Surrogate-model predictions

Crystal, Functional, Remark, Ideal work of separation [J m-2]
P63/mmc Ru(10-10) on Im-3m K(100), estimated r2SCAN+rVV10, -, 1.42
trigonal Ta2N(10-10) deposited on cubic ScB12(110), estimated r2SCAN+rVV10, -, 4.52
Pm-3n Mo3Si(111) on Fm-3m HfO2(111), estimated r2SCAN+rVV10, this method failed a lab check: work of separation, 1.87
Pm-3m LuMg(111) on P63mc BeO(0001)B, estimated r2SCAN+rVV10, this method failed a lab check: work of separation, 2.37
cubic ZrB12(110) deposited on tetragonal RuO2(100), estimated r2SCAN+rVV10, -, 4.23
cubic LaRu2(100) deposited on cubic PdGa(100), estimated r2SCAN+rVV10, -, 2.82
rhombohedral Bi(01-12) deposited on rhombohedral KErTe2(10-14), estimated r2SCAN+rVV10, this method failed a lab check: work of separation, 0.49
hexagonal Mg(0001) deposited on cubic Na2S(111), estimated r2SCAN+rVV10, this method failed a lab check: work of separation, 0.32
Im-3m Ta(111) on Pm-3m KZnF3(100), estimated r2SCAN+rVV10, this method failed a lab check: work of separation, 2.48
tetragonal FePt(101) deposited on rhombohedral MoB2(01-12), estimated r2SCAN+rVV10, -, 3.1
Pm-3m LaPd3(110) on P63mc CdSe(11-20), estimated r2SCAN+rVV10, this method failed a lab check: work of separation, 1.48
cubic NbN(100) deposited on orthorhombic Ba2In2O5(100), estimated r2SCAN+rVV10, this method failed a lab check: work of separation, 2.44